Estimated by a model fitted to DFT

At the ML-estimated r2SCAN+rVV10 level, CrB-type TaB (111)/orthorhombic RuSb$_2$ (110) (remark: this method failed a lab check: work of separation) shows a work of interfacial separation of 2.1 J/m2.

According to ML-estimated r2SCAN+rVV10, β-W (110)/cubic Ge (110) (remark: this method failed a lab check: work of separation) has a work of interfacial separation of 4 J/m2.

According to ML-estimated r2SCAN+rVV10, monoclinic Cu$_2$SiS$_3$ (010)/orthorhombic GeS (001) has a work of interfacial separation of 0.5 J/m2.

According to ML-estimated r2SCAN+rVV10, the Sc-terminated ScB$_2$ (0001)/Sr (111) interface (remark: this method has passed no lab check, and failed one on pairs that react) has a work of separation (WoS) of 1.4 J/m2.

At the ML-estimated r2SCAN+rVV10 level, tetragonal ZnGeP$_2$ (100)/orthorhombic AlGaN$_2$ (100) [wurtzite (11-20)] shows a work of interfacial separation of 1.7 J/m2.

According to ML-estimated r2SCAN+rVV10, cubic YIr$_2$ (111)/trigonal Ti$_3$O (0001) has a work of interfacial separation of 4.4 J/m2.

According to ML-estimated r2SCAN+rVV10, Fm-3m LaSb(100) on I4/mmm In(110) has a work of interfacial separation of 0.9 J/m2.

According to ML-estimated r2SCAN+rVV10, tetragonal SrTiN$_2$ (001)/cubic IrP$_3$ (100) has a work of interfacial separation of 1.5 J/m2.

At the ML-estimated r2SCAN+rVV10 level, orthorhombic GeSe (100)/rhombohedral CdCl$_2$ (0001) shows a work of interfacial separation of 0.2 J/m2.

According to ML-estimated r2SCAN+rVV10, D0a TaNi$_3$ (001)/cubic TiRu (110) has a work of interfacial separation of 4.8 J/m2.

At the ML-estimated r2SCAN+rVV10 level, hexagonal Co (10$\bar{1}$1)/rhombohedral MgCN$_2$ (11$\bar{2}$0) (remark: this method failed a lab check: work of separation) shows a work of interfacial separation of 1 J/m2.

At the ML-estimated r2SCAN+rVV10 level, Pbca ZnSb(010) on F-43m InP(110) shows a work of interfacial separation of 0.9 J/m2.

At the ML-estimated r2SCAN+rVV10 level, Ca(111) on VN(110) (rock salt structure) (remark: this method has passed no lab check, and failed one on pairs that react) shows a work of separation (WoS) of 2.6 J/m2.

According to ML-estimated r2SCAN+rVV10, hexagonal Nb$_2$AlC (0001)/tetragonal YB$_4$ (100) has a work of interfacial separation of 3.2 J/m2.

According to ML-estimated r2SCAN+rVV10, tetragonal PtS (112)/rhombohedral IrF$_3$ (01$\bar{1}$2) has a work of interfacial separation of 1 J/m2.

At the ML-estimated r2SCAN+rVV10 level, orthorhombic HfSi$_2$ (010)/orthorhombic BaAu$_2$P$_4$ (001) (remark: this method failed a lab check: work of separation) shows a work of interfacial separation of 2.6 J/m2.

According to ML-estimated r2SCAN+rVV10, orthorhombic VB (111)/hexagonal Pd$_2$Si (10$\bar{1}$0) has a work of interfacial separation of 3.4 J/m2.

According to ML-estimated r2SCAN+rVV10, bcc V (111)/cubic SrF$_2$ (111) (remark: this method failed a lab check: work of separation) has a work of interfacial separation of 1.6 J/m2.

At the ML-estimated r2SCAN+rVV10 level, P63/mmc Nd(0001) on Pm-3m NdCd(111) shows a work of interfacial separation of 1.9 J/m2.

At the ML-estimated r2SCAN+rVV10 level, cubic InAs (110)/antiperovskite Na$_3$OCl (110) shows a work of interfacial separation of 1 J/m2.

At the ML-estimated r2SCAN+rVV10 level, hexagonal NbSe$_2$ (0001)/rhombohedral CaSnF$_6$ (01$\bar{1}$2) (remark: this method failed a lab check: work of separation) shows a work of interfacial separation of 0.1 J/m2.

At the ML-estimated r2SCAN+rVV10 level, Ir(001) on Ti-ended Ti2SnC(0001) (211 MAX structure) (remark: this method has passed no lab check, and failed one on pairs that react) shows a work of separation (WoS) of 6.8 J/m2.

According to ML-estimated r2SCAN+rVV10, cubic Ir$_3$Ge$_7$ (110)/hexagonal La$_{10}$Si$_8$O$_3$ (10$\bar{1}$0) has a work of interfacial separation of 2.4 J/m2.

According to ML-estimated r2SCAN+rVV10, cubic V$_3$Ge (100)/hexagonal NbN (10$\bar{1}$0) has a work of interfacial separation of 3.1 J/m2.

According to ML-estimated r2SCAN+rVV10, tetragonal HfH$_2$ (101)/cubic LaCd (100) has a work of interfacial separation of 1.7 J/m2.

According to ML-estimated r2SCAN+rVV10, Fm-3m ScSe(100) on Fm-3m Li3Sb(110) (remark: this method failed a lab check: work of separation) has a work of interfacial separation of 0.6 J/m2.

According to ML-estimated r2SCAN+rVV10, F-43m BeS(110) on P-421m AgYTe2(001) has a work of interfacial separation of 0.3 J/m2.

At the ML-estimated r2SCAN+rVV10 level, the S-terminated Ti$_2$SC (0001)/Pt (001) interface (remark: this method has passed no lab check, and failed one on pairs that react) shows a work of separation (WoS) of 2.3 J/m2.

At the ML-estimated r2SCAN+rVV10 level, P213 PdGa(100) on Pnna GeAsSe(001) (remark: this method failed a lab check: work of separation) shows a work of interfacial separation of 0.8 J/m2.

At the ML-estimated r2SCAN+rVV10 level, tetragonal Bi$_2$O$_2$Se (112)/orthorhombic InGaN$_2$ (010) [wurtzite (10-10)] shows a work of interfacial separation of 1.8 J/m2.

According to ML-estimated r2SCAN+rVV10, P63/mmc Ru(10-10) on I4/mmm SnF4(001) (remark: this method failed a lab check: work of separation) has a work of interfacial separation of 0.7 J/m2.

At the ML-estimated r2SCAN+rVV10 level, orthorhombic SrZrO$_3$ (010)/tetragonal AlGaAs$_2$ (100) [zincblende (110)] shows a work of interfacial separation of 1.3 J/m2.